These calculated values have been blurred a little, so none is exact

{"compound": "monoclinic ZrO2", "space_group": "P21/c", "system": "Ca on Zr's site next to Si on Zr's site", "method": "approximate HSE06 hybrid DFT", "binding energy (positive if they attract) (Ca_Zr(-2) + Si_Zr(0) → Ca_Zr–Si_Zr(-2)) [eV]": 1.14}
{"compound": "ferroelectric orthorhombic hafnium(IV) oxide", "system": "(Y_{Hf}–Y_{Hf}) defect complex", "method": "approximate HSE06 hybrid DFT", "remark": "the host may rearrange around Y_Hf–Y_Hf(+2); the host may rearrange around Y_Hf(+1)", "binding energy (positive if they attract) (Y_Hf(+1) + Y_Hf(+1) → Y_Hf–Y_Hf(+2)) [eV]": 0.6}
{"compound": "alpha-aluminum(III) oxide", "system": "(Cu_{i}–Zn_{Al}) defect complex", "method": "approximate HSE06 hybrid DFT", "remark": "Zn_Al–Cu_i can rearrange into a lower defect", "binding energy (positive if they attract) (Zn_Al(-1) + Cu_i(+1) → Zn_Al–Cu_i(0)) [eV]": 0.76}
{"compound": "wurtzite aluminium nitride", "space_group": "P6_3mc, No. 186", "system": "(Si_{Al}–Ge_{Al}) defect complex", "method": "approximate HSE06 hybrid DFT", "binding energy (positive if they attract) (between neutral defects) [eV]": 2.11}
{"compound": "InGaZnO4", "space_group": "P2/m", "system": "Si on Ga's site next to interstitial F, an ordered alloy", "method": "approximate HSE06 hybrid DFT", "remark": "Si_Ga–F_i(0) can rearrange into a lower defect; Si_Ga–F_i can rearrange into a lower defect; F_i can rearrange into a lower defect", "binding energy (positive if they attract) (between neutral defects) [eV]": 2.09}
{"compound": "rutile tin(IV) oxide", "system": "(N_{O}–F_{O}) defect complex", "method": "approximate HSE06 hybrid DFT", "binding energy (positive if they attract) (F_O(+1) + N_O(0) → F_O–N_O(+1)) [eV]": 0.05}
{"compound": "HfZrO4", "space_group": "Pc", "system": "La on Zr's site next to W on Hf's site, an ordered alloy", "method": "approximate HSE06 hybrid DFT", "remark": "La_Zr–W_Hf(-7) may not be converged; some electrons of La_Zr–W_Hf(-7) may be the host's own; the host may rearrange around La_Zr–W_Hf(-7); some electrons of W_Hf(-6) may be the host's own; W_Hf(-6) may not be converged; the host may rearrange around W_Hf(-6)", "binding energy (positive if they attract) (La_Zr(-1) + W_Hf(-6) → La_Zr–W_Hf(-7)) [eV]": -0.23}
{"compound": "4H-carborundum", "space_group": "P6_3mc, No. 186", "system": "(V_{Si}–N_{C}) defect complex", "method": "approximate HSE06 hybrid DFT", "remark": "N_C–v_Si can rearrange into a lower defect; v_Si can rearrange into a lower defect", "binding energy (positive if they attract) (Fermi level at the valence band's top) [eV]": 0.37}
{"compound": "monoclinic gallium sesquioxide", "system": "(V_{Ga}–Al_{Ga}) defect complex", "method": "approximate HSE06 hybrid DFT", "remark": "Al_Ga–v_Ga(+1) can rearrange into a lower defect; Al_Ga–v_Ga can rearrange into a lower defect; v_Ga(+2) can rearrange into a lower defect; the host may rearrange around v_Ga(+2); v_Ga can rearrange into a lower defect", "binding energy (positive if they attract) (Fermi level at the host's own trapped hole's level) [eV]": -1.04}
{"compound": "elemental silicon-I", "system": "(In_{Si}–Bi_{Si}) defect complex", "method": "approximate HSE06 hybrid DFT", "binding energy (positive if they attract) (Bi_Si(+1) + In_Si(-1) → Bi_Si–In_Si(0)) [eV]": 0.74}
{"compound": "zinc-blende CdTe", "space_group": "F-43m", "system": "P on Te's site next to interstitial H", "method": "approximate HSE06 hybrid DFT", "binding energy (positive if they attract) (between neutral defects) [eV]": 2.76}
{"compound": "diamond (carbon)", "system": "(V_{C}–Ge_{C}) defect complex", "method": "approximate HSE06 hybrid DFT", "binding energy (positive if they attract) (Ge_C(0) + v_C(-2) → Ge_C–v_C(-2)) [eV]": 7.98}